Estimated by a model fitted to DFT

compound, method, remark, result
Al(001) bonded to Mo2N(100), ML-estimated r2SCAN+rVV10, "this method has passed no lab check, and failed one on pairs that react", work of interfacial separation per unit area 2.86 J/m^2
P-3m1 Pd3P2S8(0001) on P-3m1 TiS2(0001), ML-estimated r2SCAN+rVV10, -, interface separation energy 0.14 J/m^2
MgI2(0001)/LaGaO3(110), ML-estimated r2SCAN+rVV10, -, interface separation energy 0.27 J/m^2
ZrS(001)/Cu6Sn5(001), ML-estimated r2SCAN+rVV10, -, interface separation energy 0.81 J/m^2
hexagonal La(0001)/WC(10-11), ML-estimated r2SCAN+rVV10, -, interface separation energy 3.15 J/m^2
PbBr2(001)/WS2(0001), ML-estimated r2SCAN+rVV10, -, interface separation energy 0.24 J/m^2
ThNi2(10-10)/YCuS2(101), ML-estimated r2SCAN+rVV10, this method failed a lab check: work of separation, interface separation energy 2.39 J/m^2
Cmc21 WP2(021) on P-43m Cu3TaS4(100), ML-estimated r2SCAN+rVV10, this method failed a lab check: work of separation, interface separation energy 0.75 J/m^2
TmOI(001)/SiS2(110), ML-estimated r2SCAN+rVV10, -, interface separation energy 0.17 J/m^2
SrGa4(112)/Ni3Sn4(001), ML-estimated r2SCAN+rVV10, -, interface separation energy 1.49 J/m^2
FePt(100)/Pm(0001), ML-estimated r2SCAN+rVV10, -, interface separation energy 4.32 J/m^2
CsPbF3(100)/TbAsO4(110), ML-estimated r2SCAN+rVV10, -, interface separation energy 0.76 J/m^2
ThN(100)/AgIn5Se8(001), ML-estimated r2SCAN+rVV10, this method failed a lab check: work of separation, interface separation energy 1.52 J/m^2
TiO(20-1)/body-centered cubic W(100), ML-estimated r2SCAN+rVV10, -, interface separation energy 3.24 J/m^2
Im-3m W(111) on F-43m AgI(111)B, ML-estimated r2SCAN+rVV10, this method failed a lab check: work of separation, interface separation energy 1.85 J/m^2
Cu3Au(111)/Na3Sb(0001), ML-estimated r2SCAN+rVV10, this method failed a lab check: work of separation, interface separation energy 0.9 J/m^2
Fm-3m Th(111) on Pm-3m ZrIr3(111), ML-estimated r2SCAN+rVV10, -, interface separation energy 4.06 J/m^2
TmAu(100)/Ca2Si(011), ML-estimated r2SCAN+rVV10, this method failed a lab check: work of separation, interface separation energy 1.81 J/m^2
K2Se(111)/Si(100), ML-estimated r2SCAN+rVV10, -, interface separation energy 0.63 J/m^2
P42/mnm GeO2(100) on Im-3 IrAs3(110), ML-estimated r2SCAN+rVV10, -, interface separation energy 1.05 J/m^2
Ho(0001)/Li(111), ML-estimated r2SCAN+rVV10, -, interface separation energy 1.55 J/m^2
Fm-3m Co(111) on Pm-3m TaIr3(110), ML-estimated r2SCAN+rVV10, -, interface separation energy 4.36 J/m^2
Pb(111) bonded to SnO(001), ML-estimated r2SCAN+rVV10, this method failed a lab check: a work of adhesion's change between two substrates, work of interfacial separation per unit area 0.37 J/m^2
TiSi2(010) (Cmcm)/KCl(100), ML-estimated r2SCAN+rVV10, this method failed a lab check: work of separation, interface separation energy 0.4 J/m^2
CdO(100)/RbAlF4(001), ML-estimated r2SCAN+rVV10, -, interface separation energy 0.18 J/m^2
PbSe(111)/BaMg2As2(0001), ML-estimated r2SCAN+rVV10, -, interface separation energy 0.86 J/m^2
I41/amd YSi2(001) on Pnma CaZrO3(010), ML-estimated r2SCAN+rVV10, this method failed a lab check: work of separation, interface separation energy 1.25 J/m^2
Nb2Se3(10-1)/polar orthorhombic ZrO2(100), ML-estimated r2SCAN+rVV10, this method failed a lab check: work of separation, interface separation energy 0.39 J/m^2
Fd-3m La2Hf2O7(110) on R-3 BaSnF6(10-10), ML-estimated r2SCAN+rVV10, -, interface separation energy 0.74 J/m^2
Bi(01-12)/Ag2BaSnSe4(001), ML-estimated r2SCAN+rVV10, this method failed a lab check: work of separation, interface separation energy 0.34 J/m^2
TiTe2(0001)/VTc(110), ML-estimated r2SCAN+rVV10, -, interface separation energy 1.76 J/m^2
Rh(111) bonded to PbO(001), ML-estimated r2SCAN+rVV10, this method failed a lab check: a work of adhesion's change between two substrates, work of interfacial separation per unit area 1.26 J/m^2